Estimates for ideal, clean interfaces

* InAs (110) grown on AlSb (110): ML-predicted r2SCAN+rVV10 work of separation 1.5 J/m²
* Ir (001)–SrO (110) interface: ML-predicted r2SCAN+rVV10 (remark: this method failed a lab check: a work of adhesion's change between two substrates) work of separation 1.8 J/m²
* LuPd (110) grown on Mn5Ge3 (10-10): ML-predicted r2SCAN+rVV10 work of separation 2.5 J/m²
* Nb2GaC (0001) grown on DyH2 (111): ML-predicted r2SCAN+rVV10 work of separation 2.6 J/m²
* Re(0001) on Si2N2O(110) (sinoite structure): ML-predicted r2SCAN+rVV10 (remark: this method failed its lab check) work of separation 2.3 J/m²
* CoSi2 (110) grown on TiRu (111): ML-predicted r2SCAN+rVV10 work of separation 4.4 J/m²
* NbC (100) grown on LaGa2 (0001): ML-predicted r2SCAN+rVV10 work of separation 2 J/m²
* PtTe2 (0001) grown on Ti8C5 (0001): ML-predicted r2SCAN+rVV10 work of separation 2.6 J/m²